Predictions of a model fitted to DFT for possibly hypothetical materials (not calculations):

ZnCu2SiSe2S2 [P1, #1], sulfur vacancy, in the growth environment that most promotes this defect; ML-r²SCAN with HSE06 band edges (remark: further charges may be stable); defect formation energy E^f for a mid-gap Fermi level: 2.06 eV
Ga5Bi3O12 [Ia-3d, #230], sodium interstitial defect; an ML model of the study of a defect (r²SCAN, against HSE06's band edges) (remark: further charges may be stable); energy of formation of the defect with the Fermi energy at the gap centre, in the growth limit that favours it: 3.26 eV
ZnCuAgSiTe4 [I-4, #82], substitutional strontium on the silver site, in the growth environment that most promotes this defect; ML-r²SCAN+rVV10 with HSE06 band edges (remark: further charges may be stable); defect formation energy E^f for a mid-gap Fermi level: 2.28 eV
SiAsTe3 [R-3, #148], substitutional oxygen on the tellurium site, in the growth environment that most promotes this defect; ML-r²SCAN+rVV10 with HSE06 band edges (remark: further charges may be stable); defect formation energy E^f for a mid-gap Fermi level: 2.21 eV
SnPtCa2O6 [P21/c, #14], substitutional iron on the calcium site, in the growth environment that most promotes this defect; ML-r²SCAN with HSE06 band edges (remark: further charges may be stable); defect formation energy E^f for a mid-gap Fermi level: 1.69 eV
RuInSbO6 [P42nm, #102], substitutional fluorine on the oxygen site; an ML model of the study of a defect (r²SCAN, against HSE06's band edges) (remark: further charges may be stable); energy of formation of the defect with the Fermi energy at the gap centre, in the growth limit that favours it: 0.24 eV
InThRaP3 [Cmcm, #63], substitutional germanium on the phosphorus site, in the growth environment that most promotes this defect; ML-r²SCAN with HSE06 band edges (remark: further charges may be stable); defect formation energy E^f for a mid-gap Fermi level: 1.06 eV
bismutocolumbite (bismuth orthoniobate), gallium interstitial defect; an ML model of the study of a defect (r²SCAN, against HSE06's band edges) (remark: further charges may be stable); energy of formation of the defect with the Fermi energy at the gap centre, in the growth limit that favours it: 0.01 eV
Tl2SnP2O8 [P-3, #147], tin-on-phosphorus antisite, in the growth environment that most promotes this defect; ML-r²SCAN with HSE06 band edges (remark: further charges may be stable); defect formation energy E^f for a mid-gap Fermi level: 1.73 eV
barium titanium oxide [R3m, #160], substitutional thallium on the barium site, in the growth environment that most promotes this defect; ML-r²SCAN with HSE06 band edges (remark: further charges may be stable); defect formation energy E^f for a mid-gap Fermi level: 1.11 eV
AcIn7O12 [C2/c, #15], oxygen vacancy, in the growth environment that most promotes this defect; ML-r²SCAN with HSE06 band edges (remark: further charges may be stable); defect formation energy E^f for a mid-gap Fermi level: -1.43 eV
SnTi2CaO6 [Cmc21, #36], titanium vacancy, in the growth environment that most promotes this defect; ML-r²SCAN with HSE06 band edges (remark: further charges may be stable); defect formation energy E^f for a mid-gap Fermi level: 2.01 eV
CdAg2SiTe2Se2 [C2, #5], selenium-on-tellurium antisite, in the growth environment that most promotes this defect; ML-r²SCAN+rVV10 with HSE06 band edges (remark: further charges may be stable); defect formation energy E^f for a mid-gap Fermi level: -0.01 eV
zinc orthogermanate [Pnma, #62], oxygen vacancy, in the growth environment that most promotes this defect; ML-r²SCAN with HSE06 band edges (remark: further charges may be stable); defect formation energy E^f for a mid-gap Fermi level: 0.74 eV
Au2Se3O10 [Cmc21, #36], substitutional iron on the selenium site; an ML model of the study of a defect (r²SCAN+rVV10, against HSE06's band edges) (remark: further charges may be stable); energy of formation of the defect with the Fermi energy at the gap centre, in the growth limit that favours it: 2.03 eV
ScCuS2 [P2/m, #10], substitutional hafnium on the copper site, in the growth environment that most promotes this defect; ML-r²SCAN+rVV10 with HSE06 band edges (remark: further charges may be stable); defect formation energy E^f for a mid-gap Fermi level: 2.26 eV
YCrNbO7 [R-3], interstitial Cr, in the growth that favours it most; ML-r²SCAN with HSE06 band edges (remark: further charges may be stable); defect formation energy E^f for a mid-gap Fermi level: 0.63 eV
TaVO4 [Pbca], O vacancy, in the growth that favours it most; ML-r²SCAN with HSE06 band edges (remark: further charges may be stable); defect formation energy E^f for a mid-gap Fermi level: 1.22 eV
Sb2Te2Se [R-3m, #166], substitutional magnesium on the antimony site, in the growth environment that most promotes this defect; ML-r²SCAN+rVV10 with HSE06 band edges (remark: further charges may be stable); defect formation energy E^f for a mid-gap Fermi level: 0.07 eV
Ba2LaVO6 [Fm-3m], interstitial H; an ML model of the study of a defect (r²SCAN, against HSE06's band edges) (remark: further charges may be stable); energy of formation of the defect with the Fermi energy at the gap centre, in the growth limit that favours it: -0.23 eV
MgGeSb2 [I-42d], Al on Ge's site; an ML model of the study of a defect (r²SCAN+rVV10, against HSE06's band edges) (remark: further charges may be stable); energy of formation of the defect with the Fermi energy at the gap centre, in the growth limit that favours it: 0.03 eV
Zn3BeS4 [I-42m], Cl on S's site, in the growth that favours it most; ML-r²SCAN with HSE06 band edges (remark: further charges may be stable); defect formation energy E^f for a mid-gap Fermi level: 0.58 eV
Cu4SiP8 [I41/a, #88], substitutional sulfur on the phosphorus site, in the growth environment that most promotes this defect; ML-r²SCAN with HSE06 band edges (remark: further charges may be stable); defect formation energy E^f for a mid-gap Fermi level: 1.18 eV
scandium mononitride [P63mc, #186], hydrogen interstitial defect; an ML model of the study of a defect (r²SCAN, against HSE06's band edges) (remark: further charges may be stable); energy of formation of the defect with the Fermi energy at the gap centre, in the growth limit that favours it: 0.92 eV
WMn2La2SrO9 [C2/c, #15], oxygen vacancy, in the growth environment that most promotes this defect; ML-r²SCAN with HSE06 band edges (remark: further charges may be stable); defect formation energy E^f for a mid-gap Fermi level: 1.00 eV
Hg2AgBS4 [Pmn21, #31], substitutional lithium on the sulfur site, in the growth environment that most promotes this defect; ML-r²SCAN with HSE06 band edges (remark: further charges may be stable); defect formation energy E^f for a mid-gap Fermi level: 0.81 eV
ZnYPO [R-3m, #166], substitutional silicon on the zinc site, in the growth environment that most promotes this defect; ML-r²SCAN with HSE06 band edges (remark: further charges may be stable); defect formation energy E^f for a mid-gap Fermi level: 2.04 eV
GaRbS2 [C2/c, #15], substitutional magnesium on the gallium site; an ML model of the study of a defect (r²SCAN+rVV10, against HSE06's band edges, with one trapped carrier's self-interaction removed) (remark: further charges may be stable); energy of formation of the defect with the Fermi energy at the gap centre, in the growth limit that favours it: 0.14 eV
C11H14O4 [P21, #4], carbon-on-hydrogen antisite, in the growth environment that most promotes this defect; ML-r²SCAN with HSE06 band edges (remark: further charges may be stable); defect formation energy E^f for a mid-gap Fermi level: 1.83 eV
BiSbTe3 [P2/m, #10], hydrogen interstitial defect, in the growth environment that most promotes this defect; ML-r²SCAN+rVV10 with HSE06 band edges (remark: further charges may be stable); defect formation energy E^f for a mid-gap Fermi level: 1.64 eV
germanium oxide [P3121, #152], substitutional aluminum on the germanium site, in the growth environment that most promotes this defect; ML-r²SCAN with HSE06 band edges (remark: further charges may be stable); defect formation energy E^f for a mid-gap Fermi level: 1.46 eV
Ca2Se3O8 [P-1, #2], hydrogen interstitial defect, in the growth environment that most promotes this defect; ML-r²SCAN with HSE06 band edges (remark: further charges may be stable); defect formation energy E^f for a mid-gap Fermi level: 0.91 eV